# Output of a DFT surrogate for materials that may not exist

We ran ML-r2SCAN on GeIn3La6Sb2Y [Immm] and found that its √⟨v_F²⟩ is 2.68 ×10⁵ m/s. We ran ML-r2SCAN on Sc2MgRu4Ta [R-3m] and found that its √⟨v_F²⟩ is 4.55 ×10⁵ m/s. When GaGeRhYb [Pnma] is calculated with ML-r2SCAN, the √⟨v_F²⟩ is 2.83 ×10⁵ m/s. When Zr4Ni2Sn3 [C2/m] is calculated with ML-r2SCAN, the √⟨v_F²⟩ is 2.56 ×10⁵ m/s. We ran ML-r2SCAN on Cu3ScZr2 [P4/mmm] and found that its √⟨v_F²⟩ is 3.79 ×10⁵ m/s. When Bi3GaIn12 [P4/mmm] is calculated with ML-r2SCAN, the √⟨v_F²⟩ is 10.1 ×10⁵ m/s. We ran ML-r2SCAN on AsMnWZn6Zr2 [P4mm] and found that its √⟨v_F²⟩ is 3.59 ×10⁵ m/s. We ran ML-r2SCAN on LaMg2Sc3 [P6/mmm] and found that its √⟨v_F²⟩ is 2.43 ×10⁵ m/s. We ran ML-r2SCAN on Zr12Sc2InN10O5 [R3m] and found that its √⟨v_F²⟩ is 5.10 ×10⁵ m/s. We ran ML-r2SCAN on AlInZr [Pnma] and found that its √⟨v_F²⟩ is 4.42 ×10⁵ m/s. When Zn2Ni5Bi2Pt5 [P1] is calculated with ML-r2SCAN, the √⟨v_F²⟩ is 2.76 ×10⁵ m/s. When CrGa4Ge3Y2 [P4] is calculated with ML-r2SCAN, the √⟨v_F²⟩ is 4.53 ×10⁵ m/s. We ran ML-r2SCAN on CaAu2MgAl [P4/nmm] and found that its √⟨v_F²⟩ is 7.06 ×10⁵ m/s. We ran ML-r2SCAN on As2CaRh5 [Pmc2_1] and found that its √⟨v_F²⟩ is 2.42 ×10⁵ m/s. When MnNbCrW [Pmm2] is calculated with ML-r2SCAN, the √⟨v_F²⟩ is 4.09 ×10⁵ m/s. We ran ML-r2SCAN on Co6GeIrSi10U [Pnma] and found that its √⟨v_F²⟩ is 3.30 ×10⁵ m/s. When CaCoLa2Sn [P4/mmm] is calculated with ML-r2SCAN, the √⟨v_F²⟩ is 4.68 ×10⁵ m/s. When Cu3Ga4InY2 [P-4m2] is calculated with ML-r2SCAN, the √⟨v_F²⟩ is 7.43 ×10⁵ m/s. We ran ML-r2SCAN on CuMg4 [I4/m] and found that its √⟨v_F²⟩ is 10.6 ×10⁵ m/s. We ran ML-r2SCAN on Al2CrPd8Rh4Zn [P4/mmm] and found that its √⟨v_F²⟩ is 2.69 ×10⁵ m/s. We ran ML-r2SCAN on AlIn2La2 [C2/m] and found that its √⟨v_F²⟩ is 2.96 ×10⁵ m/s. We ran ML-r2SCAN+rVV10 on BaLaRh [R-3m] and found that its √⟨v_F²⟩ is 4.04 ×10⁵ m/s. We ran ML-r2SCAN on Ca2GaTiY3Zn3 [Cmcm] and found that its √⟨v_F²⟩ is 2.35 ×10⁵ m/s. When NiIrCu [Imma] is calculated with ML-r2SCAN, the √⟨v_F²⟩ is 3.55 ×10⁵ m/s. When Ga2Pd4SrW6 [C2] is calculated with ML-r2SCAN, the √⟨v_F²⟩ is 3.77 ×10⁵ m/s. We ran ML-r2SCAN on Ag2Cu5Dy2Hf3Os5Zr3 [Cmmm] and found that its √⟨v_F²⟩ is 4.15 ×10⁵ m/s. We ran ML-r2SCAN+rVV10 on Ag2GeS4Sb [P-3m1] and found that its √⟨v_F²⟩ is 5.00 ×10⁵ m/s. We ran ML-r2SCAN on As13NiSc8Y3Zr3 [P-6m2] and found that its √⟨v_F²⟩ is 3.55 ×10⁵ m/s. We ran ML-r2SCAN on FeMn5Ag2 [I4/mmm] and found that its √⟨v_F²⟩ is 3.83 ×10⁵ m/s. When ZrCo2Al [Cmcm] is calculated with ML-r2SCAN, the √⟨v_F²⟩ is 2.96 ×10⁵ m/s. We ran ML-r2SCAN on AlB2-type holmium diboride and found that its √⟨v_F²⟩ is 7.10 ×10⁵ m/s. We ran ML-r2SCAN on Ag8Al3AuPd2Y6 [C222] and found that its √⟨v_F²⟩ is 4.15 ×10⁵ m/s.